NiCu3I3 (space group P21/m) | ML-r²SCAN+rVV10 | states at Fermi level with spin-orbit coupling 0.27 per eV per atom
Au1 Ba5 Zn4 (space group No. 123) | ML-r2SCAN meta-GGA | Poisson ratio 0.25
Cr1 Ir1 Mg1 V1 (space group No. 47) | ML-r2SCAN meta-GGA | density 9 g/cm³
Ba1 Co2 Sb2 (space group No. 129) | ML-r2SCAN meta-GGA | reflectance (633 nm) 44 %